Estimates, from a fitted model

For each compound: ML-estimated Debye temperature θ_D [K]; ML-estimated enthalpy of formation from the elements [eV per atom]; ML-estimated thermal conductivity [W/(m K)]; ML-estimated volume per atom V₀ [Å³]
I$_{3}$Pb: 100 -0.48 0.471 42.0
Mn$_{6}$Sn$_{6}$Ge: 300 -0.09 7.4 17.90
SrH2CrN3: 390 -0.58 2.71 12.04
CsCaAs: 170 -1.01 1.29 36.1
Mn4.6Zr0.4Ge3: 440 -0.27 2.74 14.05
CaGa$_{6}$Pt$_{11}$: 250 -0.62 15.3 15.92
DyAgCu$_{4}$: 270 -0.22 31.1 15.04
YbPt$_{5}$Sb: 210 -0.69 10.3 17.11
Zr$_{3}$GeC$_{2}$: 560 -1.02 27.0 15.05
TiPd$_{2}$Si (I4/mmm): 260 -0.74 8.5 14.40
ZrAl$_{2}$Co$_{2}$Ag$_{2}$: 340 -0.35 16.0 14.97
ErVP: 340 -1.12 7.7 17.66
Cu$_{2}$PtSe$_{4}$: 210 -0.25 2.63 20.0
C$_{0.06}$Sr$_{0.94}$Cl$_{2}$ (Fm$\bar{3}$m): 240 -2.74 1.61 28.0
SiVNiRu: 350 -0.48 6.9 12.29
Ta0.71Mo0.29: 290 -0.12 45.0 17.33
La$_{0.43}$Lu$_{0.57}$As: 280 -1.60 2.47 25.3
GeRu$_{1.84}$Te$_{0.16}$O$_{6}$ (C2/c): 510 -1.36 8.4 10.45
Ba$_{2}$Mn$_{2}$CuAs$_{2}$O$_{2}$: 260 -1.52 2.08 19.13
SmNi0.6474Pd0.1326Bi2.08 (P4/nmm): 180 -0.64 10.8 25.2
SbNiO: 340 -0.84 28.9 13.99
Zr$_{2}$Mn (I4/mcm): 260 -0.13 10.1 19.40
YMo$_{2}$Al$_{20}$: 470 -0.22 12.9 16.73
SrIr$_{2}$As$_{2}$ (P2$_{1}$/m): 200 -0.67 8.7 19.80
LuAl$_{2}$As$_{5}$: 300 -0.64 4.69 20.7
NiPb$_{2}$ (I4/mcm): 170 -0.02 22.9 21.3
TiHg$_{0.85}$Cu$_{0.15}$O$_{3}$: 350 -2.18 1.78 11.89
ScNbTi: 290 -0.05 15.6 19.90
NdCu0.873Pd0.097As2: 270 -0.91 10.8 19.90
YCaClO2: 400 -3.47 4.90 17.35
Cu$_{0.87}$MnNi$_{0.13}$Sb: 270 -0.17 11.7 18.58
ErBa3P: 120 -0.65 1.05 43.1